Formula & Theory & Remark & Separation energy per unit area [J m-2] \\
\hline
La2S3 in bilayer form & ML-r2SCAN+rVV10 & this method failed a lab check & 0.333 \\
KF(H2O)2 in bilayer form & ML-r2SCAN+rVV10 & this method failed a lab check & 0.563 \\